ML-GW (G0W0 from r²SCAN) predicts that AlCdCuTe₃ [Cm] has a predicted band gap of 1.40 eV. ML-r2SCAN predicts that Ga₅Pd₂Cr [I4/mmm] has a plasma frequency of 4.67 eV. ML-r²SCAN+rVV10 with HSE06 band edges gives Pt₃Sn(111)/magnesium aluminate (001) an electron barrier of 3.86 eV. ML-r²SCAN+rVV10 predicts that Ta₃GaZn₂Tl₂O₁₄ [C2/m] has a bulk modulus of 181 GPa.